Values estimated by a neural network for materials that may not exist (not simulated directly)

| Formula | Space group | Theory | Shear modulus [GPa] |
|---|---|---|---|
| Sr2Pd4CuGe3 | I4/m | ML-DFT (r2SCAN) | 22 |